Estimates for ideal, clean interfaces

| Formula | Theory | Remark | Work of separation per unit area [J/m²] |
|---|---|---|---|
| hexagonal Co(10-10) on top of ThTe(111) | ML-predicted r2SCAN+rVV10 | - | 2.96 |
| Mo3Te4(10-11) on top of LaNi2(110) | ML-predicted r2SCAN+rVV10 | - | 1.94 |
| Co2B(101) on top of SrMg2Sb2(0001) | ML-predicted r2SCAN+rVV10 | this method failed a lab check: work of separation | 1.64 |
| Pnnm FeAs2(101) on I4/mmm PbF4(001) | ML-predicted r2SCAN+rVV10 | - | 2.17 |